Estimates, from a fitted model

ML-estimated lattice thermal conductivity [W/mK]
Bi5ZrPr3 is 1.59
Ho3Mg0.425Mn0.075SiS7 is 1.28
LuGeOs is 5.9
Ta0.6Nb0.4P0.95 is 28.5
In0.2Bi1.8S3 is 0.78
Ta0.81CoP0.03Sb0.97 is 3.04
CoSnP is 7.1
LuAuAl is 4.81
YbCd2Sb1.96P0.04 is 1.65
Tb0.85Er0.15 is 2.79
Cs3Ta2Cl10O is 0.446
Cd4Zn3BeSe8 is 3.63
AgCaCs3Sb2 is 0.449
LaLiAs2 is 2.73
Rb0.6Cu1.4SnHgTe4 is 0.51
FeNiO6 is 7.5
Ba0.98Fe4Sb11.88Bi0.2 is 1.80
Cd6AlSr3Sb6As is 0.97
Ce0.91Fe4Sb11.96Cu0.01 is 1.55
CoMoSn is 5.1
Im-3 SnP2Se is 2.48
Ce4B4Cl5 is 6.5
Nd0.85Os0.1Fe3.9Sb12 is 1.20
BiSb0.141Ga0.009 is 1.39